# Properties predicted by machine learning for possibly hypothetical materials

ML-DFT (r2SCAN) gives Pd3In4Ca (space group P4/mmm) an unscreened free-carrier plasma energy ħω_p of 5.86 eV.
ML-DFT (r2SCAN) gives Ti3AgBa4O12 (space group Im-3m) an unscreened free-carrier plasma energy ħω_p of 2.19 eV.
ML-DFT (r2SCAN) predicts that Rh20Ru6Ag5Ga9La10 (space group Pmm2) has an unscreened free-carrier plasma energy ħω_p of 2.48 eV.
ML-DFT (r2SCAN) gives NiCrGe3 (space group P63/mmc) an unscreened free-carrier plasma energy ħω_p of 2.89 eV.
ML-DFT (r2SCAN) predicts that Pa5Th5As2P4N4 (space group Immm) has an unscreened free-carrier plasma energy ħω_p of 2.34 eV.
ML-r²SCAN+rVV10 predicts that CsCuSiBi2As4 (space group I4/mmm) has an unscreened free-carrier plasma energy ħω_p of 3.05 eV.
ML-DFT (r2SCAN) gives Pt7Pd2LaSr2 (space group R-3m) an unscreened free-carrier plasma energy ħω_p of 3.30 eV.
ML-DFT (r2SCAN) gives RuHf8Y3 (space group R3m) an unscreened free-carrier plasma energy ħω_p of 2.09 eV.
ML-DFT (r2SCAN) predicts that ZnNiP (space group P4/nmm) has an unscreened free-carrier plasma energy ħω_p of 5.17 eV.
ML-DFT (r2SCAN) predicts that Rh4YLa3 (space group P4/nmm) has an unscreened free-carrier plasma energy ħω_p of 3.76 eV.
ML-DFT (r2SCAN) gives AlMo6V2 (space group C2/m) an unscreened free-carrier plasma energy ħω_p of 3.31 eV.
ML-DFT (r2SCAN) predicts that InAg3 (space group P63/mmc) has an unscreened free-carrier plasma energy ħω_p of 8.13 eV.